At the ML-r²SCAN+rVV10 level, the (010) face of Ba7ZrTa16O48 in P1, no. 1 shows a specific surface energy of 0.9 J/m². According to ML-r²SCAN, Mg3TeO6 in R3, no. 146 has an E_f of -2.3 eV atom⁻¹.